# Surrogate-model predictions for possibly hypothetical materials (not calculations)

Calculations on amorphous Ni95Ba5 oxide with ML-r²SCAN with HSE06's shift (remark: a learned potential made the glass; this method failed a lab check) yield an estimated Tauc bandgap Eg of 3.76 eV.
With ML-r²SCAN with HSE06's shift, we obtain for non-crystalline Hf₀.₅₉Ta₀.₂₂Si₀.₁₉O₂.₁₁ (remark: a learned potential made the glass; this method failed a lab check) an estimated Tauc bandgap Eg of 5.10 eV.
Calculations on non-crystalline Ge₂₈Sb₃₆Te₃₆ with ML-r²SCAN with HSE06's shift (remark: a learned potential made the glass; this method failed a lab check) yield an estimated Tauc bandgap Eg of 0.31 eV.
Calculations on amorphous Pb40Fe29Hf19Si12 oxide with ML-r²SCAN with HSE06's shift (remark: a learned potential made the glass; this method failed a lab check) yield an estimated Tauc bandgap Eg of 3.43 eV.
With ML-r²SCAN with HSE06's shift, we obtain for non-crystalline Sc₂₆Se₃₂Si₄₂ (remark: a learned potential made the glass; this method failed a lab check) an estimated Tauc bandgap Eg of 1.94 eV.
With ML-r²SCAN with HSE06's shift, we obtain for amorphous Ge19In23S58 (remark: a learned potential made the glass; this method failed a lab check) an estimated Tauc bandgap Eg of 1.61 eV.
With ML-r²SCAN with HSE06's shift, we obtain for non-crystalline Hf₀.₅₅Al₀.₃₄Si₀.₁₁O₁.₈₃ (remark: a learned potential made the glass; this method failed a lab check) an estimated Tauc bandgap Eg of 5.76 eV.
Calculations on amorphous Al98Y2 oxynitride with 16% N with ML-r²SCAN with HSE06's shift (remark: a learned potential made the glass; this method failed a lab check) yield an estimated Tauc bandgap Eg of 4.93 eV.
Calculations on amorphous Cu91Ta9 oxide with ML-r²SCAN with HSE06's shift (remark: a learned potential made the glass; this method failed a lab check) yield an estimated Tauc bandgap Eg of 3.39 eV.
With ML-r²SCAN with HSE06's shift, we obtain for non-crystalline Hf₀.₅₃Zr₀.₂₈Al₀.₁₉O₁.₉₀₅ (remark: a learned potential made the glass; this method failed a lab check) an estimated Tauc bandgap Eg of 5.35 eV.
Calculations on non-crystalline KZrOxNy (K:Zr = 52:48, O:N = 79:21) with ML-r²SCAN with HSE06's shift (remark: a learned potential made the glass; this method failed a lab check) yield an estimated Tauc bandgap Eg of 3.57 eV.
Calculations on non-crystalline AlSiYOxNy (Al:Si:Y = 52:33:15, O:N = 24:76) with ML-r²SCAN with HSE06's shift (remark: a learned potential made the glass; this method failed a lab check) yield an estimated Tauc bandgap Eg of 4.21 eV.
Calculations on non-crystalline SiAlCaOxNy (Si:Al:Ca = 62:20:18, O:N = 44:56) with ML-r²SCAN with HSE06's shift (remark: a learned potential made the glass; this method failed a lab check) yield an estimated Tauc bandgap Eg of 4.96 eV.
With ML-r²SCAN with HSE06's shift, we obtain for amorphous La53Al47 oxynitride with 44% N (remark: a learned potential made the glass; this method failed a lab check) an estimated Tauc bandgap Eg of 3.37 eV.
With ML-r²SCAN with HSE06's shift, we obtain for non-crystalline SiAlBOxNy (Si:Al:B = 49:29:22, O:N = 53:47) (remark: a learned potential made the glass; this method failed a lab check) an estimated Tauc bandgap Eg of 5.16 eV.
With ML-r²SCAN with HSE06's shift, we obtain for non-crystalline TaSiOxNy (Ta:Si = 68:32, O:N = 50:50) (remark: a learned potential made the glass; this method failed a lab check) an estimated Tauc bandgap Eg of 3.32 eV.